single-layer Sb$_2$Te$_3$ supported on Pb (111)
functional: ML-r2SCAN+rVV10 with HSE06 band edges
remark: this method failed a lab check
electron barrier: -0.25 eV

B-terminated TaB$_2$ (0001) (aluminium diboride structure) with a Sr (001) overlayer
functional: ML-r2SCAN+rVV10
remark: this method failed a lab check
work of separation: 2.55 J/m²

BaBiCuSe3 [P21/m]
functional: ML-r2SCAN and r2SCAN+rVV10
static dielectric constant: 28.3

monoclinic CaSr$_4$Si$_2$ [C2/m, no. 12]
functional: ML-r2SCAN
formation energy: -0.33 eV per atom